Estimated by a model fitted to DFT

According to surrogate r2SCAN+rVV10, a RuO2(110) (P4_2/mnm)/NbC(100) (Fm-3m) stack has an ideal work of separation (W_sep) of 2.13 J/m2.
According to surrogate r2SCAN+rVV10, a Mo3Al2C(100) (P4_132)/SiC2N4(100) (Pn-3m) stack (remark: this method failed a lab check: work of separation) has an ideal work of separation (W_sep) of 2.05 J/m2.
At the surrogate r2SCAN+rVV10 level, a Cu3VS4(100) (P-43m)/ZnGa2Se4(001) (I-4) stack shows an ideal work of separation (W_sep) of 1.27 J/m2.
At the surrogate r2SCAN+rVV10 level, K(110) on Sn-ended SrSnO3(010) (orthorhombic perovskite structure) (remark: this method failed a lab check: a work of adhesion's change between two substrates) shows a separation work of 1.56 J/m2.
At the surrogate r2SCAN+rVV10 level, a V(100) (Im-3m)/YB4(110) (P4/mbm) stack shows an ideal work of separation (W_sep) of 4.79 J/m2.
At the surrogate r2SCAN+rVV10 level, Im-3m Fe(110) on Pm-3m Ni3Si(100) shows an ideal work of separation (W_sep) of 5.11 J/m2.
According to surrogate r2SCAN+rVV10, R-3m Ti5Al2C3(0001) on P-3m1 SrZn2P2(0001) (remark: this method failed a lab check: work of separation) has an ideal work of separation (W_sep) of 2.78 J/m2.
At the surrogate r2SCAN+rVV10 level, an Y(0001)/Ta3N5(110) stack (remark: this method failed its lab check) shows a separation work of 2.65 J/m2.
At the surrogate r2SCAN+rVV10 level, Fd-3m MgCu2(100) on F-43m BAs(100) (remark: this method failed a lab check: work of separation) shows an ideal work of separation (W_sep) of 2.08 J/m2.
At the surrogate r2SCAN+rVV10 level, a CuAu(101)/YF3(001) stack (remark: this method failed a lab check: a work of adhesion's change between two substrates) shows a separation work of 0.57 J/m2.
At the surrogate r2SCAN+rVV10 level, a W(100) (Im-3m)/CdTe(110) (F-43m) stack (remark: this method failed a lab check: work of separation) shows an ideal work of separation (W_sep) of 2.16 J/m2.
At the surrogate r2SCAN+rVV10 level, Pm-3n Cr3Si(100) on F-43m InP(110) (remark: this method failed a lab check: work of separation) shows an ideal work of separation (W_sep) of 2.46 J/m2.
At the surrogate r2SCAN+rVV10 level, a V3B2(100) (P4/mbm)/KBr(100) (Fm-3m) stack (remark: this method failed a lab check: work of separation) shows an ideal work of separation (W_sep) of 0.79 J/m2.
At the surrogate r2SCAN+rVV10 level, a Sn(100) (I4_1/amd)/MgI2(01-11) (P-3m1) stack (remark: this method failed a lab check: work of separation) shows an ideal work of separation (W_sep) of 0.26 J/m2.
At the surrogate r2SCAN+rVV10 level, a TiO(001) (C2/m)/Ag2F(01-11) (P-3m1) stack shows an ideal work of separation (W_sep) of 2.97 J/m2.
At the surrogate r2SCAN+rVV10 level, an Ir(100) (Fm-3m)/Rh(110) (Fm-3m) stack shows an ideal work of separation (W_sep) of 5.55 J/m2.
According to surrogate r2SCAN+rVV10, a Ni(001)/Ta-terminated TaB2(0001) stack (remark: this method has passed no lab check, and failed one on pairs that react) has a separation work of 5.43 J/m2.
At the surrogate r2SCAN+rVV10 level, a WC(10-10) (P-6m2)/HoAs(100) (Fm-3m) stack shows an ideal work of separation (W_sep) of 2.13 J/m2.
At the surrogate r2SCAN+rVV10 level, a Cu2SnTe3(010) (Imm2)/TiRu(110) (Pm-3m) stack shows an ideal work of separation (W_sep) of 2.2 J/m2.
At the surrogate r2SCAN+rVV10 level, a Pd3Te2(021) (Cmcm)/Lu2Si2O7(110) (C2/m) stack (remark: this method failed a lab check: work of separation) shows an ideal work of separation (W_sep) of 0.65 J/m2.
At the surrogate r2SCAN+rVV10 level, Fm-3m Yb(111) on P-3m1 MgO2H2(0001) (remark: this method failed a lab check: work of separation) shows an ideal work of separation (W_sep) of 0.46 J/m2.
At the surrogate r2SCAN+rVV10 level, a CaZrO3(010) (Pnma)/RbAu(110) (Pm-3m) stack shows an ideal work of separation (W_sep) of 0.61 J/m2.
At the surrogate r2SCAN+rVV10 level, Fm-3m Rh(111) on I4/mmm WSi2(101) shows an ideal work of separation (W_sep) of 4.72 J/m2.
At the surrogate r2SCAN+rVV10 level, a Be(0001)/tetragonal zirconia-type ZrO2(001) stack (remark: this method failed a lab check: a work of adhesion's change between two substrates) shows a separation work of 1.02 J/m2.
According to surrogate r2SCAN+rVV10, a MoO3(100) (Pnma)/Li3N(10-10) (P6/mmm) stack has an ideal work of separation (W_sep) of 1.53 J/m2.
At the surrogate r2SCAN+rVV10 level, a Pd(111) (Fm-3m)/SrPd5(0001) (P6/mmm) stack shows an ideal work of separation (W_sep) of 3.38 J/m2.
At the surrogate r2SCAN+rVV10 level, an AlO2H(100) (Pnma)/GaF3(11-20) (R-3c) stack shows an ideal work of separation (W_sep) of 1.72 J/m2.
At the surrogate r2SCAN+rVV10 level, a TaRu(110) (P4/mmm)/Ru5Si3(010) (Pbam) stack shows an ideal work of separation (W_sep) of 5.02 J/m2.
At the surrogate r2SCAN+rVV10 level, a ScSi(010) (Cmcm)/RuSi(110) (P2_13) stack (remark: this method failed a lab check: work of separation) shows an ideal work of separation (W_sep) of 3.03 J/m2.
According to surrogate r2SCAN+rVV10, a RbBr(100) (Fm-3m)/ZrSe2(0001) (P-3m1) stack has an ideal work of separation (W_sep) of 0.21 J/m2.
According to surrogate r2SCAN+rVV10, a Ti5Te4(100) (I4/m)/Be(0001) (P6_3/mmc) stack has an ideal work of separation (W_sep) of 0.6 J/m2.
At the surrogate r2SCAN+rVV10 level, a TiB(001) (Pnma)/CuAu(001) (P4/mmm) stack shows an ideal work of separation (W_sep) of 4.06 J/m2.